Machine-learning estimates, not calculations

With ML-predicted DFT-HSE06, we obtain for S on Ge's site next to Te on Ge's site in diamond-cubic Ge (Fd-3m) an E_b (neutral defects, energy cost of separating the pair) of 1.67 eV. With ML-estimated DFT-HSE06, we obtain for Zr on Sn's site next to a vacancy of Sn in α-SnO (P4/nmm) an E_b (Zr_Sn⁰ + V_Sn²⁻ -> (Zr_Sn-V_Sn)²⁻, energy cost of separating the pair) of 0.1 eV. With estimated DFT-HSE06, we obtain for a gallium–yttrium defect pair (Ga_Si–Y_Si) in alpha-quartz SiO2 an E_b (Ga_Si⁻ + Y_Si⁰ -> (Ga_Si-Y_Si)⁻, energy cost of separating the pair) of 0.61 eV. With ML-predicted DFT-HSE06, we obtain for a lithium–silicon defect pair (Li_Hf–Si_Hf) in HfZrO4 (#7) (an ordered alloy) an E_b (Li_Hf⁻ + Si_Hf⁰ -> (Li_Hf-Si_Hf)⁻, energy cost of separating the pair) of 1.28 eV. With surrogate DFT-HSE06, we obtain for S on O's site next to a vacancy of O in α-quartz GeO2 (P3121) an E_b (S_O⁰ + V_O⁰ -> (S_O-V_O)⁰, energy cost of separating the pair) of 0.4 eV. Calculations on sodium on the scandium site paired with zirconium on the scandium site in cubic scandium(III) oxide with estimated DFT-HSE06 yield an E_b (n-type limit, E_F = E_c, energy cost of separating the pair) of -0.28 eV. With ML-DFT-HSE06, we obtain for a lanthanum–nitrogen defect pair (La_Sn–N_O) in tetragonal rutile SnO2 an E_b (La_Sn⁻ + N_O⁰ -> (La_Sn-N_O)⁻, energy cost of separating the pair) of -0.2 eV. Calculations on a titanium–potassium defect pair (Ti_Hf–K_i) in m-HfO2 with estimated DFT-HSE06 yield an E_b (n-type limit, E_F = E_c, energy cost of separating the pair) of 0.83 eV. With ML-DFT-HSE06, we obtain for a phosphorus–titanium defect pair (P_O–Ti_Zr) in monoclinic ZrO2 an E_b (E_F = E_v + E_g/2, energy cost of separating the pair) of 0.96 eV. Calculations on a selenium–carbon defect pair (Se_C–C_i) in 4H-SiC with estimated DFT-HSE06 yield an E_b (Se_C⁺ + C_i⁰ -> (Se_C-C_i)⁺, energy cost of separating the pair) of 1.11 eV. With ML-estimated DFT-HSE06, we obtain for a carbon–copper defect pair (C_P–Cu_In) in InP an E_b (C_P⁻ + Cu_In⁰ -> (C_P-Cu_In)⁻, energy cost of separating the pair) of 0.11 eV. Calculations on interstitial Co next to interstitial Si in diamond cubic Si (Fd-3m) with ML-predicted DFT-HSE06 yield an E_b (Co_i⁰ + Si_i⁻ -> (Co_i-Si_i)⁻, energy cost of separating the pair) of 1.71 eV. With ML-estimated DFT-HSE06, we obtain for F on N's site next to interstitial K in wurtzite GaN (P63mc) an E_b (F_N⁰ + K_i⁺ -> (F_N-K_i)⁺, energy cost of separating the pair) of 0.47 eV. Calculations on a magnesium–fluorine defect pair (Mg_Si–F_i) in zinc blende SiGe (an ordered alloy) with estimated DFT-HSE06 yield an E_b (n-type limit, E_F = E_c, energy cost of separating the pair) of -0.26 eV. With ML-predicted DFT-HSE06, we obtain for C on Al's site next to Fe on Al's site in wurtzite AlN (P63mc) an E_b (C_Al⁰ + Fe_Al⁻ -> (C_Al-Fe_Al)⁻, energy cost of separating the pair) of 0.84 eV. Calculations on C on O's site next to Nb on Be's site in wurtzite BeO (P63mc) with ML-estimated DFT-HSE06 yield an E_b (C_O⁻ + Nb_Be⁺ -> (C_O-Nb_Be)⁰, energy cost of separating the pair) of 3.61 eV.